Output of a DFT surrogate for real and hypothetical materials (not first-principles results).

the GaSb₀.₄₃₇₅As₀.₅₆₂₅/Cd₀.₆₈₇₅Hg₀.₃₁₂₅Se interface, pseudomorphic on GaSb(110) was studied in ML-HSE06+SOC (remark: this method failed a lab check), where its barrier height for electrons going from GaAs₀.₅₆₂₅Sb₀.₄₃₇₅ to Hg₀.₃₁₂₅Cd₀.₆₈₇₅Se equals -0.3 eV.

Within ML-DFT (r2SCAN), an Y₃Rh₃Ag₂In₂(112̄0) slab (R3̄m) is found to have a work function Φ of 3.8 eV.

amorphous Sb23Ge21S40Te16 was studied in ML-r2SCAN+rVV10 (remark: a learned potential made the glass), where its formation energy per atom (E_form) equals -0.1 eV per atom.

an a-Ta₀.₉Hf₀.₁O₂.₄₅/GaAs stack was studied in ML-r2SCAN with hybrid band edges (remark: a learned potential made the glass; this method failed a lab check), where its electron tunneling barrier equals 1.2 eV.

MgAl₄O₇ (C2/c) was studied in ML-DD-r2SCANH with spin-orbit coupling, where its estimated E_g equals 8.5 eV.

Within ML-DFT (r2SCAN), an AgVO₃(21̄1̄3) slab (R3̄) is found to have a γ_surf of 0.5 J/m².

Within ML-rev-vdW-DF2, TlBiSb₂ (C2/m) is found to have a formation energy from the elements of 0.0 eV per atom.

BaCoSi (P4/nmm) was studied in ML-DFT (r2SCAN), where its mean linear CTE at room temperature equals 14 10⁻⁶/K.